ML-DD-RSH-CAM with spin-orbit coupling gives Tb3TiSbO9 in P21 (remark: 4f levels left out) an estimated band gap of 6.04 eV.